Neural-network predictions for possibly hypothetical materials.

MoNi4 on Ga2AsSb(110) | ML-r2SCAN with HSE06 band edges (remark: this method failed a lab check) | Schottky barrier height for electrons 0.10 eV
WNi₄ on a ZnO(000-1) substrate | ML-r2SCAN with HSE06 band edges (remark: this method failed a lab check) | Schottky barrier height for electrons 0.12 eV